Estimated by a model fitted to DFT

formula; system; functional; remark; result
monoclinic HfO2; nearest-neighbour pair of the La-on-Hf substitution and a single Be atom replacing Hf; ML-estimated HSE06; -; binding energy of the complex formed via Be_Hf(+1) + La_Hf(+1) → Be_Hf–La_Hf(+2) 1.54 eV
α-Al2O3; N_O substitution next to Te at an O site; ML-HSE06; shallow levels aren't counted; ε(+1/0) − E_V 2.97 eV
α-quartz SiO2; Na on Si's site next to interstitial Si; ML-estimated HSE06; shallow levels aren't counted; transition level above valence band (0/-1) 3.78 eV
SiC; Bi_Si bound to a nearest-neighbour Si vacancy in the -1 charge state, 4H; ML-predicted r2SCAN; -; migration enthalpy 4.29 eV
β-Ga2O3; Sn at a site normally held by Ga immediately neighbouring Nb on the Ga sublattice; surrogate HSE06; -; binding energy (positive if they attract) (Fermi level at the conduction band's bottom) 0.02 eV
β-Si3N4; nearest-neighbour pair of the Al_Si substitutional defect and the O_N substitutional defect; ML-estimated HSE06; shallow levels aren't counted; ε(0/-2) − E_V 4.79 eV
Hf0.5Zr0.5O2 in hafnia's polar orthorhombic form, with Hf and Zr in alternate (001) planes; Ba_Zr-N_i pair; estimated HSE06; shallow levels aren't counted; ε(+1/0) measured down from the conduction band edge 3.91 eV
wurtzite AlN; As on the N site paired with Ga replacing an Al atom; surrogate HSE06; shallow levels aren't counted; charge transition level (+1/0) below the conduction band minimum 4.3 eV